crystal; space group; functional; elastic constant (C11) [GPa]
PdPt3Sm2Sn4; P-4m2; ML-DFT (r2SCAN); 154
Sr2Tc3B5; C2; ML-DFT (r2SCAN); 211
CuHo2O14Te2Ti2; P-1; ML-DFT (r2SCAN); 195
F4N2Ti; P2/m; ML-r2SCAN+U+rVV10; 44
HoLiTe2; R-3m; ML-r2SCAN+rVV10; 78
AgZn4In6; P-6m2; ML-DFT (r2SCAN); 73
AlMo2; P-3m1; ML-DFT (r2SCAN); 359
Ba2S4Ti; P21/m; ML-r2SCAN+rVV10; 60